Estimates from a network trained on simulations for possibly hypothetical materials

crystal & symmetry & functional & result \\
\hline
Hf$_{2}$SiPdGa$_{4}$ & Amm2, no. 38 & ML-r2SCAN & elastic stiffness constant C$_{33}$ 226 GPa \\
BaMg2Ga3H15 & Pc & ML-r2SCAN & S-wave velocity V$_{S}$ 2.4 km s⁻¹ \\